Properties predicted by machine learning for possibly hypothetical materials (not calculations)

[ML-DFT-HSE06] amorphous Ge67Ti33 oxide (remark: a learned potential made the glass): estimated E_g including tail states = 4.57 eV
[ML-DFT-HSE06] glassy Se55Sb21S17Ge7 (remark: a learned potential made the glass): estimated E_gap (excl. tail states) = 1.84 eV